Estimates, from a fitted model

Columns: ML-estimated refractive index; ML-estimated bulk modulus [GPa]
Rb2Co2Cr3O12: 2.0, 31.1
Br2 Cu1 H4 O2: 1.8, 19.1
Co5 Nd3 S12: 3.4, 87
K0.16Rb0.84Cl: 1.5, 16.9
Sr3BaSi2O8: 1.8, 90
N2H8SeCl6: 1.8, 11.6
F4 Mg1 Na2: 1.3, 58
chlorine monoxide (ClO): 1.6, 6.7
K1 Mn2 O6 Sb1: 2.0, 82
Zn2Al2PbO6: 1.9, 95
NaSrVO4: 1.8, 63
cesium hexafluorostannate (Cs2SnF6): 1.4, 18.5
H2 O10 Rb2 Si3 Ti1: 1.7, 54
Zn1.007Te0.9355S0.0095Sb0.049: 2.8, 49.9
Ca3NbAl3Si2O14 [P321]: 1.7, 108
CuClF: 1.9, 28.4
Zr0.45Y0.55O1.893: 2.0, 166
Bi2MgSnO6: 2.3, 111
Cl4 H12 Mg1 N2 O2: 1.6, 21.4
Cl2 H6 Mg1 Y2: 2.1, 43.6
Fe0.63B0.07Mg0.2Mn0.1O2H2: 1.7, 62
Cl6 K3 Mn1 Rb1: 1.6, 19.6
CuWCO6: 2.0, 72
Lu6 Mo1 S12: 2.8, 70
Ca3 In2 Te6: 2.8, 26.5
praseodymium aluminum borate (PrAl3(BO3)4): 1.8, 181
Cd0.2Ba0.8F2: 1.5, 61
La1 O8 Sc1 Ta2: 2.2, 162
Co2 Cs2 O12 S3: 1.6, 32.1
Ba1 Mo5 O26 Ta4: 2.0, 46.7
Rb2Sn2Se3O12: 1.7, 34.0
rubidium tellurate (Rb2TeO4): 1.6, 32.9